{"formula": "PdCu3Co2Fe2", "sg": "Pmmm", "xc": "ML-r²SCAN", "plasma frequency [eV]": 5.81}
{"formula": "monolayer GeS on AuAl2(111)", "xc": "ML-r²SCAN+rVV10", "unrelaxed work of separation [J/m²]": 1.24}
{"formula": "ZrNa2F6", "sg": "C2/c", "xc": "ML-r²SCAN", "hole mass [m_e]": 8.1}
{"formula": "Y2GeSe", "sg": "R-3m", "xc": "ML-r²SCAN", "phonon-limited resistivity at 300 K [μΩ cm]": 32.0}
{"formula": "SrCaSiO4", "sg": "Pnma", "xc": "ML-r²SCAN", "shear modulus [GPa]": 45.0}
{"formula": "MgSrGe2O6", "sg": "C2/c", "case": "vacant Ge site (Va_Ge)", "xc": "ML-r²SCAN with HSE06 band edges", "remark": "further charges may be stable", "transition level above valence band (0/-1) [eV]": 2.59}
{"formula": "CaB2O4", "sg": "R-3c", "xc": "ML-r²SCAN", "remark": "without LO-TO splitting", "highest zone-center phonon [cm⁻¹]": 1507}
{"formula": "Ba3CaPa2P6", "sg": "C2/m", "xc": "ML-r²SCAN+rVV10", "electron effective mass [electron masses]": 0.42}
{"formula": "ScRh3/InGaP2(001)", "xc": "ML-r²SCAN with HSE06 band edges", "remark": "this method failed a lab check", "electron barrier [eV]": 0.68}
{"formula": "W3La gate on amorphous HfSiO4", "xc": "ML-r²SCAN", "remark": "a learned potential made the glass; this method failed a lab check", "effective work function [eV]": 3.73}
{"formula": "BiRhCu", "sg": "Pnma", "case": "(102) slab", "xc": "ML-GGA-PBEsol", "surface energy [J/m²]": 0.89}
{"formula": "AgCuK2Se8", "sg": "R-3m", "xc": "ML-HSE06+D3", "estimated band gap [eV]": 0.58}
{"formula": "LiPAt3", "sg": "P21/c", "case": "(111) slab", "xc": "ML-r²SCAN+rVV10", "surface energy [J/m²]": 0.19}
{"formula": "PbIr on amorphous HfSiO4", "xc": "ML-r²SCAN", "remark": "a learned potential made the glass", "unrelaxed work of separation [J/m²]": 0.22}
{"formula": "PtY3Te", "sg": "P21/m", "xc": "ML-r²SCAN+rVV10", "bulk modulus [GPa]": 67}
{"formula": "NaMnCr3Se3Cl7", "sg": "P-1", "xc": "ML-HSE", "estimated band gap [eV]": 1.22}
{"formula": "ordered VSi0.5Ge0.5", "sg": "Pm", "xc": "ML-r²SCAN", "remark": "without LO-TO splitting", "highest zone-center phonon [cm⁻¹]": 418}
{"formula": "W2ZnMgBa2F14", "sg": "P21/c", "xc": "ML-r²SCAN+U", "electron effective mass [electron masses]": 0.58}
{"formula": "Al7LaCa5Ge2N14", "sg": "C2/m", "xc": "ML-r²SCAN", "mean linear thermal expansion at 300 K [ppm/K]": 6.6}
{"formula": "Ba6Sb3O2", "sg": "I4/mmm", "xc": "ML-r²SCAN+rVV10", "formation energy [eV per atom]": -1.84}
{"formula": "SrSc2Zn", "sg": "P4mm", "xc": "ML-r²SCAN", "formation energy [eV per atom]": -0.06}
{"formula": "TiS3(001) on NaLuS2(0001)", "xc": "ML-r²SCAN+rVV10 with HSE06 band edges", "valence offset (film less substrate) [eV]": -0.67}
{"formula": "Ir(111) on Ca-ended CaTiO3(010) (orthorhombic perovskite structure)", "xc": "ML-r²SCAN+rVV10", "remark": "this method failed a lab check", "work of separation [J/m²]": 1.12}
{"formula": "SO3", "sg": "Ama2", "case": "vacant S site (Va_S)", "xc": "ML-HSE", "remark": "further charges may be stable", "transition level above valence band (+1/0) [eV]": 1.78}
{"formula": "Co2Cs3H9", "sg": "P63/mmc", "xc": "ML-r²SCAN", "formation energy [eV per atom]": -0.23}
{"formula": "ErH2 on AlAs(001)", "xc": "ML-r²SCAN", "interface energy [J/m²]": 0.12}
{"formula": "Mo3Ge/AlN(000-1)", "xc": "ML-r²SCAN", "interface energy [J/m²]": 2.55}
{"formula": "Y3S4", "sg": "Pbam", "xc": "ML-r²SCAN", "bulk modulus [GPa]": 73}
{"formula": "MnAl3Sb4", "sg": "P63mc", "xc": "ML-r²SCAN", "shear modulus [GPa]": 18.4}
{"formula": "β-Ga1.75In0.25O3/β-Ga0.5Al1.5O3 heterojunction on β-Al0.5In0.25Ga1.25O3(010)", "xc": "an ML model of a dielectric-dependent hybrid + SOC", "remark": "this method failed a lab check", "hole barrier from the first layer into the second [eV]": 0.10}
{"formula": "TiGe2O6", "sg": "Ibam", "xc": "ML-HSE", "formation energy [eV per atom]": -2.17}
{"formula": "RbAsF6", "sg": "P42/mcm", "xc": "ML-r²SCAN", "electron effective mass [electron masses]": 0.90}